Machine-learning estimates, not calculations

## MoC(112̄0) [P6̄m2]/Si₃N₄(101̄0) [P31c] interface
ML-predicted r2SCAN+rVV10 results
remark: this method failed a lab check: work of separation
W_sep: 2.6 J/m2